Crystal	Space group	Case	Functional	Result
Ac3MoN5	I4/mcm, No. 140	-	ML-r2SCAN	hole mass 0.8 mₑ
NaScSiO4	Pnma, No. 62	-	ML-r2SCAN	hole mass 3.1 mₑ
Ca2LaMoO6	P2_1/c, No. 14	-	ML-r2SCAN+U	hole mass 6 mₑ
C18H14O2S2	P-1, No. 2	-	ML-r2SCAN	hole mass 5 mₑ
K2NaZn4InF12	Imm2, No. 44	-	ML-r2SCAN+rVV10	hole mass 2.2 mₑ
Tl2AgVCl6	C2/m, No. 12	-	ML-r2SCAN+U	hole mass 5 mₑ
RbMoH2Cl8	P2_1, No. 4	-	ML-r2SCAN+U+rVV10	hole mass 8 mₑ
C14H13BrClI3O3	P-1, No. 2	-	ML-r2SCAN+rVV10	hole mass 6 mₑ
AgGa(SeO4)2	R-3	-	ML-r2SCAN	hole mass 6 mₑ
Cu2Ga2Si3Sb4S4	P-4, No. 81	carriers: holes	ML-HSE06 with spin-orbit coupling where it matters, averaged at 300 K, over all directions	direction-averaged hole mass from HSE06 0.4 mₑ
Ba3CdTa2O9	P6_3/m, No. 176	-	ML-r2SCAN	hole mass 2.7 mₑ
V2SiPb3O9	Imma	-	ML-r2SCAN+U	hole mass 6 mₑ
PbSnGeSe3	P3m1	-	ML-r2SCAN+rVV10	hole mass 0.21 mₑ
Mg5Be7As8	C2/m, No. 12	-	ML-r2SCAN+rVV10	hole mass 0.4 mₑ
Y2MgNCl5	R-3m, No. 166	-	ML-r2SCAN	hole mass 3.0 mₑ
Nd3CoGaSe7	P63	-	ML-r2SCAN	hole mass 2.8 mₑ
O22H34Al2Mg2	P-1, No. 2	-	ML-r2SCAN+rVV10	hole mass 20 mₑ
In2ThI6	P21/c	-	ML-r2SCAN+rVV10	hole mass 1.5 mₑ
Mg2Fe3Cr(PO4)6	P21	-	ML-r2SCAN+U	hole mass 9 mₑ
AgC2N2H4S	C2, No. 5	-	ML-r2SCAN+rVV10	hole mass 2.0 mₑ
Mg2(TaO4)(OH)·3H2O	P2_1/c, No. 14	-	ML-r2SCAN	hole mass 9 mₑ
Ti2Ag9Ge2Sb3Te9Se6	P2_1/c, No. 14	-	ML-r2SCAN	hole mass 0.6 mₑ
KFeSi3O8	P3, No. 143	-	ML-r2SCAN+U	hole mass 12 mₑ
CuIn2Al2F15	P21/c	-	ML-r2SCAN+rVV10	hole mass 16 mₑ